Estimates, from a fitted model

# ML-estimated band gap [electron-volts]; ML-estimated volume per atom V₀ [Å³]; ML-estimated formation energy [eV atom⁻¹]
Ga₁.₄₄Sb₀.₅₆Te₀.₀₀₃, 0.63, 23, -0.07
Zn₃Sb₂S₂Br₈, 2.89, 29, -0.84
In3AsO7, 3.65, 12.7, -1.78
CsSn0.67Ge0.33Br3, 1.91, 38, -1.34
Ba₃InClO₄, 3.84, 20, -2.70
BaTbFe₃H₂O₈, 1.94, 11.8, -2.18
K2InCuS4, 1.99, 25, -0.93
Ba2InPO6, 3.97, 13.4, -2.84
GeP2Se3S3, 2.23, 26, -0.27
In₄CdSe₇, 1.72, 28, -0.64
TiNiW₀.₀₂₇₄Mo₀.₀₀₀₆O₃, 2.51, 10.0, -2.47
P4Sb3Ga7, 1.47, 24, -0.37
TeF [P2₁/c, No. 14], 1.93, 22, -1.21
Sc₀.₀₃Ga₀.₉₇N, 3.41, 11.6, -0.76
K₆CuTe₂O₁₀, 2.46, 16.1, -1.65
FeKO4, 2.01, 16.1, -1.12
PBrO, 4.01, 24, -1.07
Ba3Sc2Fe2As2O5, 0.55, 17.4, -2.45
Rb2PtBr6, 1.81, 32, -1.19
InCuSnS₄ [I4̄, No. 82], 1.36, 22, -0.59
Ti₀.₉₇Al₀.₀₃O₂, 3.25, 10.7, -3.27
Sr₃Cr₀.₉₉B₀.₀₁N₃H₀.₂₂, 0.68, 18.4, -0.96
Ge₀.₀₂₈₃Sn₀.₉₁₃₇Ga₀.₀₃₉Te, 0.29, 32, -0.29
CsZnSbSe₃, 1.86, 31, -0.79
Ga4C3, 1.57, 12.7, 0.16
ErGaO6W, 3.77, 11.6, -2.74
Nd4Te3O4, 1.61, 22, -2.81
ZnC₂(SN)₂, 4.17, 18.6, 0.04
Cd₀.₂₅Hg₀.₇₅Cl₂, 4.27, 27, -0.90
Cs₂SrSi₃Se₈ [P2₁2₁2₁, No. 19], 2.94, 31, -1.14
ZnRb2SnS4, 3.01, 28, -1.10
In₃GaSb₄, 0.25, 33, -0.15